A fitted model's guesses for real and hypothetical materials (not first-principles results).

ML-r2SCAN run on (001) Ra8Sr7MgTi16O48 surface (I4/mmm) finished: surface energy = 0.96 J/m^2
ML-r2SCAN+rVV10 run on Ti5Se4(100)/Ta6S(10-1) (remark: this method failed a lab check) finished: separation work = 1.81 J/m^2
ML-r2SCAN run on Cu (Im-3m), dilute Ag solute finished: solution energy relative to the elemental solute = 0.66 eV
ML-HSE06 + spin-orbit coupling run on junction between Si1−xGex (x = 0.875) and Si0.125Ge0.84375Sn0.03125 grown on Si0.0625Ge0.9375(001) (remark: this method failed a lab check) finished: valence band offset (Si0.125Ge0.875 relative to Si0.125Ge0.84375Sn0.03125) = -0.05 eV
ML-r2SCAN run on Ba2Sn3O8 (C2/c) finished: average LTC at 300 K excluding isotope scattering, from r2SCAN Boltzmann transport calculations = 5.7 W/(m K)
ML-r2SCAN run on Sr2P6O11 (P1) finished: high-frequency dielectric constant ε_∞ = 3.01
ML-r2SCAN with HSE06 band edges run on AuGeAs (C2), Se on As's site, in the growth that favours it most (remark: further charges may be stable) finished: defect formation energy at mid-gap = 0.38 eV
ML-HSE06 on a learned potential's paths run on CaCd2O3 (R-3m), V_Cd migration, ion charge: 2, path: the easiest finished: migration energy ΔE_m = 0.98 eV
ML-r2SCAN+rVV10 with HSE06 band edges run on Ag3Sn(001) on HfO2(011) (Pbca) (remark: this method failed a lab check) finished: Φ_Bn = 2.34 eV
ML-r2SCAN run on stack with a mixed oxide of silver (50%) and strontium (50%) between amorphous SiO2 and amorphous HfO2 (remark: a learned potential made the glass; this method failed a lab check; the HfO2 is largely crystalline) finished: shift in threshold voltage = -1.169 V
ML-r2SCAN run on Mg9Al4In6Ag6 (R3m), interchange of one In atom and one Mg atom, charge: 0 finished: total energy change on exchanging the positions of two nearby atoms = 0.04 eV
ML-r2SCAN run on (001) ErGeB3RuAu2 surface (P4mm) finished: surface energy = 1.04 J/m^2
ML-r2SCAN run on (010) Pd2InSb surface (Pmn21) finished: workfunction = 4.52 eV
ML-HSE06 run on (11-20) Al3GaBi2Sb2 surface (R3m), from the bulk band edges finished: VBM depth below vacuum = 4.69 eV
ML-r2SCAN run on Mo3Ge2Si4 (I4/mmm), (110) surface finished: workfunction = 4.23 eV
ML-r2SCAN, quasi-harmonic to first order run on Ru5AuGa6 (Immm) finished: direction-averaged linear expansion coefficient α_L(300 K) computed with the r2SCAN functional = 9.7 10⁻⁶/K